Calculated results with some random noise added

According to approximate HSE06, a lithium–lutetium defect pair (Li_i–Lu_Hf) in baddeleyite-type hafnium oxide (remark: some electrons of Lu_Hf–Li_i(-2) may be the host's own; some electrons of Li_i(-1) may be the host's own) has a binding energy (Lu_Hf′ + Li_i′ ⇌ (Lu_Hf-Li_i)′′, positive means attraction) of 0.39 eV.